Ti4Lu2O11 (C2/c), H interstitial (H(i)) by ML-DD-RSH-CAM (remark: further charges may be stable) => E(0/+1) - E_VBM 4.66 eV
AlCO4 (P-3), C-site vacancy (VC) by ML-DD-RSH-CAM (remark: further charges may be stable) => E(0/+1) - E_VBM 3.60 eV